These calculated values have been blurred a little, so none is exact

approximate HSE06 run on cubic O3Y2, Ge-Si pair (Ge(Y)–Si(Y)) finished: ε(-2/0) − E_v = 4.57 eV